{"compound": "GeO4Sn", "space_group": "I41md", "system": "vacant germanium site, growth conditions giving the lowest defect formation energy", "method": "ML-r2SCAN with HSE06 band edges", "remark": "further charges may be stable", "defect formation energy with E_F halfway between the VBM and CBM [eV]": 7.9}
{"compound": "CdGeAs2", "space_group": "I-42d", "system": "interstitial C", "method": "an ML model of the study of a defect (r2SCAN, against HSE06's band edges)", "remark": "further charges may be stable", "defect formation energy E_f (E_F at midgap, most favorable chemical potentials) [eV]": 4.1}
{"compound": "CdAl2O4 (cadmium aluminum oxide)", "space_group": "P21/c", "system": "fluorine incorporated on the oxygen sublattice, growth conditions giving the lowest defect formation energy", "method": "ML-r2SCAN with HSE06 band edges", "remark": "further charges may be stable", "defect formation energy with E_F halfway between the VBM and CBM [eV]": -0.3}
{"compound": "Al6O12W", "space_group": "R-3", "system": "vacant oxygen site, growth conditions giving the lowest defect formation energy", "method": "ML-r2SCAN with HSE06 band edges", "remark": "further charges may be stable", "defect formation energy with E_F halfway between the VBM and CBM [eV]": 0.4}
{"compound": "BaHgSe2", "space_group": "Pmc21", "system": "nitrogen incorporated on the selenium sublattice, growth conditions giving the lowest defect formation energy", "method": "ML-r2SCAN+rVV10 with HSE06 band edges", "remark": "further charges may be stable", "defect formation energy with E_F halfway between the VBM and CBM [eV]": 4.2}
{"compound": "GeRhTe", "space_group": "Pbca", "system": "zinc interstitial, growth conditions giving the lowest defect formation energy", "method": "ML-r2SCAN with HSE06 band edges", "remark": "further charges may be stable", "defect formation energy with E_F halfway between the VBM and CBM [eV]": 2.1}
{"compound": "LaPS4", "space_group": "I41/acd", "system": "europium incorporated on the lanthanum sublattice, growth conditions giving the lowest defect formation energy", "method": "ML-r2SCAN+rVV10 with HSE06 band edges", "remark": "further charges may be stable", "defect formation energy with E_F halfway between the VBM and CBM [eV]": 0.0}
{"compound": "SrYAlSe4", "space_group": "P21/m", "system": "Si on Al's site, in the growth that favours it most", "method": "ML-r2SCAN+rVV10 with HSE06 band edges", "remark": "further charges may be stable", "defect formation energy with E_F halfway between the VBM and CBM [eV]": 0.3}
{"compound": "AgLaSSe2Sr", "space_group": "Cmcm", "system": "lutetium incorporated on the strontium sublattice, growth conditions giving the lowest defect formation energy", "method": "ML-r2SCAN+rVV10 with HSE06 band edges", "remark": "further charges may be stable", "defect formation energy with E_F halfway between the VBM and CBM [eV]": 1.5}
{"compound": "BiNa2SbSe4", "space_group": "Imma", "system": "vacant sodium site, growth conditions giving the lowest defect formation energy", "method": "ML-r2SCAN+rVV10 with HSE06 band edges", "remark": "further charges may be stable", "defect formation energy with E_F halfway between the VBM and CBM [eV]": 0.0}
{"compound": "Nb4O11Tl2", "space_group": "P21/m", "system": "oxygen on the niobium site, growth conditions giving the lowest defect formation energy", "method": "ML-r2SCAN with HSE06 band edges", "remark": "further charges may be stable", "defect formation energy with E_F halfway between the VBM and CBM [eV]": 3.6}
{"compound": "As4Ca4Ge", "space_group": "P42/nmc", "system": "arsenic self-interstitial, growth conditions giving the lowest defect formation energy", "method": "ML-r2SCAN with HSE06 band edges", "remark": "further charges may be stable", "defect formation energy with E_F halfway between the VBM and CBM [eV]": 1.9}
{"compound": "C4Mg3O12Sr", "space_group": "R32", "system": "vacant magnesium site, growth conditions giving the lowest defect formation energy", "method": "ML-r2SCAN with HSE06 band edges", "remark": "further charges may be stable", "defect formation energy with E_F halfway between the VBM and CBM [eV]": -0.1}
{"compound": "ZnP2 (zinc diphosphide)", "space_group": "P21/c", "system": "tellurium incorporated on the phosphorus sublattice", "method": "an ML model of the study of a defect (r2SCAN, against HSE06's band edges)", "remark": "further charges may be stable", "defect formation energy E_f (E_F at midgap, most favorable chemical potentials) [eV]": 1.5}
{"compound": "BaTaF7", "space_group": "Pa-3", "system": "Sr on Ba's site, in the growth that favours it most", "method": "ML-r2SCAN with HSE06 band edges", "remark": "further charges may be stable", "defect formation energy with E_F halfway between the VBM and CBM [eV]": 0.1}
{"compound": "Lu2Se3 (lutetium sesquiselenide)", "space_group": "Ia-3", "system": "sodium incorporated on the lutetium sublattice, growth conditions giving the lowest defect formation energy", "method": "ML-r2SCAN with HSE06 band edges", "remark": "further charges may be stable", "defect formation energy with E_F halfway between the VBM and CBM [eV]": 0.2}
{"compound": "Ag2CaSe4Si", "space_group": "I222", "system": "strontium incorporated on the silver sublattice, growth conditions giving the lowest defect formation energy", "method": "ML-r2SCAN+rVV10 with HSE06 band edges", "remark": "further charges may be stable", "defect formation energy with E_F halfway between the VBM and CBM [eV]": 1.4}
{"compound": "Na2PbS2", "space_group": "P-3", "system": "nitrogen incorporated on the sulfur sublattice", "method": "an ML model of the study of a defect (r2SCAN, against HSE06's band edges)", "remark": "further charges may be stable", "defect formation energy E_f (E_F at midgap, most favorable chemical potentials) [eV]": 3.2}
{"compound": "GePRb3Se7", "space_group": "P-1", "system": "nitrogen incorporated on the selenium sublattice, growth conditions giving the lowest defect formation energy", "method": "ML-r2SCAN+rVV10 with HSE06 band edges", "remark": "further charges may be stable", "defect formation energy with E_F halfway between the VBM and CBM [eV]": 2.4}
{"compound": "Ba3Sc4O9", "space_group": "R-3m", "system": "Co on Sc's site, in the growth that favours it most", "method": "ML-r2SCAN with HSE06 band edges", "remark": "further charges may be stable", "defect formation energy with E_F halfway between the VBM and CBM [eV]": 0.4}
{"compound": "AlF6Ga", "space_group": "R-3", "system": "carbon interstitial, growth conditions giving the lowest defect formation energy", "method": "ML-r2SCAN with HSE06 band edges", "remark": "further charges may be stable", "defect formation energy with E_F halfway between the VBM and CBM [eV]": 4.8}
{"compound": "Mg3O6W", "space_group": "R-3", "system": "vanadium incorporated on the tungsten sublattice, growth conditions giving the lowest defect formation energy", "method": "ML-r2SCAN with HSE06 band edges", "remark": "further charges may be stable", "defect formation energy with E_F halfway between the VBM and CBM [eV]": 0.9}
{"compound": "AgAl2CuO4", "space_group": "P-6m2", "system": "strontium incorporated on the silver sublattice, growth conditions giving the lowest defect formation energy", "method": "ML-r2SCAN with HSE06 band edges", "remark": "further charges may be stable", "defect formation energy with E_F halfway between the VBM and CBM [eV]": 4.0}
{"compound": "Mo4O15Y2", "space_group": "P21/c", "system": "phosphorus incorporated on the oxygen sublattice, growth conditions giving the lowest defect formation energy", "method": "ML-r2SCAN with HSE06 band edges", "remark": "further charges may be stable", "defect formation energy with E_F halfway between the VBM and CBM [eV]": 5.2}
{"compound": "Ca2SiO4 (calcium orthosilicate)", "space_group": "Pnma", "system": "tantalum incorporated on the silicon sublattice, growth conditions giving the lowest defect formation energy", "method": "ML-r2SCAN with HSE06 band edges", "remark": "further charges may be stable", "defect formation energy with E_F halfway between the VBM and CBM [eV]": 0.1}
{"compound": "X1-lanthanum monosilicate", "system": "arsenic incorporated on the silicon sublattice, growth conditions giving the lowest defect formation energy", "method": "ML-r2SCAN with HSE06 band edges", "remark": "further charges may be stable", "defect formation energy with E_F halfway between the VBM and CBM [eV]": 0.6}
{"compound": "Ag3Ge3P6Sn2", "space_group": "I-43m", "system": "sulfur interstitial", "method": "an ML model of the study of a defect (r2SCAN, against HSE06's band edges)", "remark": "further charges may be stable", "defect formation energy E_f (E_F at midgap, most favorable chemical potentials) [eV]": 1.6}
{"compound": "Ca3CrN4", "space_group": "Pnma", "system": "chromium on the calcium site, growth conditions giving the lowest defect formation energy", "method": "ML-r2SCAN with HSE06 band edges", "remark": "further charges may be stable", "defect formation energy with E_F halfway between the VBM and CBM [eV]": 1.9}
{"compound": "B6Ga4O15", "space_group": "R3", "system": "oxygen self-interstitial, growth conditions giving the lowest defect formation energy", "method": "ML-r2SCAN with HSE06 band edges", "remark": "further charges may be stable", "defect formation energy with E_F halfway between the VBM and CBM [eV]": 2.0}
{"compound": "MgSnSb2", "space_group": "I-42d", "system": "Sn on Sb's site, in the growth that favours it most", "method": "ML-r2SCAN with HSE06 band edges", "remark": "further charges may be stable", "defect formation energy with E_F halfway between the VBM and CBM [eV]": 0.9}
{"compound": "CdHg3Te4", "space_group": "P-43m", "system": "fluorine interstitial", "method": "an ML model of the study of a defect (r2SCAN+rVV10, against HSE06's band edges)", "remark": "further charges may be stable", "defect formation energy E_f (E_F at midgap, most favorable chemical potentials) [eV]": 0.9}
{"compound": "Cd3MgTe4", "space_group": "I-42m", "system": "vanadium incorporated on the cadmium sublattice, growth conditions giving the lowest defect formation energy", "method": "ML-r2SCAN+rVV10 with HSE06 band edges", "remark": "further charges may be stable", "defect formation energy with E_F halfway between the VBM and CBM [eV]": 1.1}